Values estimated by a neural network for materials that may not exist (not first-principles results)

AlFeH6Li [P312] by ML-HSE06 => estimated electronic band gap 3.39 eV
C5H9NO2 [P2_12_12_1] by ML-HSE06 => estimated electronic band gap 6.60 eV
BH4P [P3_1] by ML-HSE06 => estimated electronic band gap 6.40 eV
Sr3BeTe4 [P-43m] by an ML model of an optimally tuned hybrid with spin-orbit coupling => estimated electronic band gap 3.12 eV
C16H10Br2O3 [P2_1] by ML-HSE06 => estimated electronic band gap 3.48 eV
As9Mg20P6Rb5 [Imm2] by ML-HSE06 => estimated electronic band gap 1.92 eV
N2O3Ti4 [Pmmm] by ML-HSE06 => estimated electronic band gap 0.00 eV
Cs2MgNp2S6 [C2/m] by ML-HSE06 => estimated electronic band gap 2.61 eV
AmNbO6Sr2 [Fm-3m] by ML-GW (G0W0@r2SCAN) => estimated electronic band gap 1.82 eV
Nb2PtSe12Ta2Ti2 [P-6] by ML-HSE06 => estimated electronic band gap 0.00 eV
MgO3Zn2 [Cmc2_1] by ML-HSE06 => estimated electronic band gap 3.47 eV
InSc6Se4 [Cmcm] by ML-HSE06 => estimated electronic band gap 0.00 eV
CdIn2Mg4O14Si3 [Amm2] by ML-HSE06 => estimated electronic band gap 4.41 eV
SrCaEuGeBr2 [F222] by ML-G0W0 with spin-orbit coupling => estimated electronic band gap 0.98 eV
Hf5La4O18Tc [P-3] by ML-HSE06 => estimated electronic band gap 3.46 eV
MgMnTl3CrO8 [F-43m] by ML-HSE06 => estimated electronic band gap 0.58 eV
AsBa2K3Sb2Sr [Amm2] by ML-HSE06 => estimated electronic band gap 1.47 eV
BeGa4MgS2Te6 [P-1] by ML-HSE06 => estimated electronic band gap 2.04 eV
CaPPd [P6_3/mmc] by ML-GW (G0W0@HSE06) => estimated electronic band gap 0.19 eV
GeIr7Pd4Rh16 [Pnma] by ML-HSE06 => estimated electronic band gap 0.00 eV
OP2S2 [P2_1/c] by ML-HSE06+D3 => estimated electronic band gap 2.81 eV
YLi3S3 [R-3] by ML-GW (G0W0@r2SCAN) => estimated electronic band gap 4.85 eV
Cs2NpO6Tl3 [Pmc2_1] by ML-G0W0 with spin-orbit coupling => estimated electronic band gap 2.55 eV
Na7Cu9Ge2Ir2O18 [P1] by ML-GW (G0W0@r2SCAN) => estimated electronic band gap 1.20 eV
Ca9Li4Mg2 [P-3] by ML-HSE06 => estimated electronic band gap 0.00 eV
AgIn2LiTe4 [P222_1] by ML-HSE06 => estimated electronic band gap 1.59 eV
CuPSe2SiZn [I-42d] by ML-HSE06 => estimated electronic band gap 1.73 eV
InRbSe2 [P2/m] by ML-HSE06 => estimated electronic band gap 2.19 eV
FrGdSe2 [R-3m] by ML-HSE06 => estimated electronic band gap 2.62 eV
B12MgSi2 [Aem2] by ML-HSE06 => estimated electronic band gap 2.26 eV
AgPdS4Sn [Imma] by ML-HSE06 => estimated electronic band gap 0.00 eV
Se5Sr3V [Pnma] by ML-HSE06 => estimated electronic band gap 1.43 eV